Compound; Space group; Case; Functional; Remark; Result
potassium silver thorium sulfide (KAgThS3); Cmcm, No. 63; thorium vacancy, defect formation energy minimized over growth conditions; ML-r²SCAN with HSE06 band edges; further charges may be stable; formation energy with Fermi level in mid gap 1.95 eV
Mn(OLi)2 homobilayer; -; -; ML-r²SCAN+rVV10; this method failed a lab check; work of separation 0.395 J/m²